Surrogate-model predictions

Q: What does estimated r²SCAN+rVV10 give for a fcc Cu(110)/orthorhombic PdSi(111) stack?
A: The work of separation (WoS) is 2.85 J m-2.